Surrogate-model predictions

zircon, ZrSiO4, Zr interstitial beside Re substituting for Zr by surrogate HSE06 -> binding energy (positive if they attract) (Re_Zr(-1) + Zr_i(0) → Re_Zr–Zr_i(-1)) 3.68 eV
wurtzite AlN in P63mc, Nb on Al's site next to Y on Al's site by ML-HSE06 (remark: shallow levels aren't counted) -> energy of the 0/-1 transition above the valence band top 5.12 eV
β-Si3N4, tantalum atom occupying a silicon site next to substitutional tellurium on the nitrogen sublattice by ML-HSE06 (remark: shallow levels aren't counted) -> thermodynamic charge transition level (+2/+1) from the valence band 2.77 eV
diamond cubic Si, nearest-neighbour pair of interstitial C and Ag substituting for Si by surrogate HSE06 -> binding energy evaluated at the valence band's top 1.21 eV
monoclinic ZrO2, N in interstitial configuration carrying total charge +5 by ML-estimated HSE06 -> activation energy for migration 1.58 eV
4H-SiC, vacancy on the C sublattice in the first coordination shell of La substituting for Si by ML-HSE06 (remark: shallow levels aren't counted) -> -1/-2 thermodynamic level below the CBM 0.18 eV
monoclinic HfO2, nearest-neighbour configuration of Li at an interstitial site and Se at a site normally held by O by surrogate HSE06 (remark: shallow levels aren't counted) -> position of the +1/-1 level above the VBM 5.25 eV
α-quartz GeO2 in P3121, single Cd atom replacing Ge immediately neighbouring an interstitial H atom by estimated HSE06 (remark: shallow levels aren't counted) -> ε(+1/0) above the valence band maximum 1.17 eV
rhombohedral LiTaO3, Cd in interstitial configuration [+2] by ML-estimated r2SCAN -> migration barrier 1.71 eV
wurtzite ZnO, +1 state of As_O bound to a nearest-neighbour O vacancy by ML-r2SCAN -> migration barrier 1.83 eV
bixbyite In2O3, C substituting for O next to Fe replacing an In atom by ML-HSE06 -> binding energy associated with C_O(+6) + Fe_In(0) → C_O–Fe_In(+6) 0.97 eV
zinc-blende GaP, As on Ga's site next to interstitial F by estimated HSE06 -> binding energy (positive if they attract) (between neutral defects) 1.59 eV
zinc-blende InP in F-43m, 1NN complex of a single Ga atom replacing P with the Mg_In substitutional defect by surrogate HSE06 -> pair binding energy for a Fermi level at mid-gap 0.53 eV
low quartz (SiO2), Hf_Si-Be_i complex by ML-predicted HSE06 -> charge-conserving binding energy for Hf_Si(0) + Be_i(0) → Hf_Si–Be_i(0) 0.61 eV
sapphire (Al2O3), In substituting for Al adjacent to one S atom in place of a host O atom by ML-HSE06 -> complex binding energy for total charge +2 0.45 eV
HfZrO4 in Pc, complex of boron substituting for hafnium and a scandium atom occupying a zirconium site, an ordered alloy by estimated HSE06 -> binding energy (positive if they attract) (B_Hf(+1) + Sc_Zr(0) → B_Hf–Sc_Zr(+1)) 1.1 eV
zinc-blende SiGe, interstitial Ni paired with interstitial N at nearest-neighbour distance, an ordered alloy by ML-estimated HSE06 -> binding energy (positive if they attract) (between neutral defects) 0.67 eV
bulk 2H-WS2, Ga in place of one S atom paired with a Na_W substitution by estimated HSE06 -> fixed-charge binding energy for Ga_S(+1) + Na_W(-1) + h⁺ → Ga_S–Na_W(+1) 2.39 eV
germanium, Cr substituting for Ge next to an O_i interstitial by ML-predicted HSE06 -> binding energy (positive if they attract) (between neutral defects) 0.38 eV
ZnTe in F-43m, interstitial P with charge -1, zinc-blende by ML-estimated HSE06 -> migration barrier 0.7 eV
bulk hexagonal BN, F_i-H_i pair by ML-HSE06 -> binding energy of the neutral pair 5.17 eV
rock-salt MgO, nearest-neighbor pair of an extra, interstitial hydrogen atom and substitutional indium on the magnesium sublattice by surrogate HSE06 -> charge-conserving binding energy for In_Mg(+1) + H_i(-1) → In_Mg–H_i(0) 0.84 eV
β-Ga2O3, Zn on the Ga site beside W substituting for Ga by surrogate HSE06 -> neutral-state association energy 3.06 eV
Si2N2O in Cmc21, Ga on N's site next to Zr on Si's site by ML-estimated HSE06 -> defect-pair binding energy for Ga_N(+3) + Zr_Si(0) + h⁺ → Ga_N–Zr_Si(+4) 1.86 eV
bulk 2H-WSe2, Cl on Se's site next to Fe on W's site by ML-HSE06 -> binding energy (positive if they attract) (Fermi level at the conduction band's bottom) 1.14 eV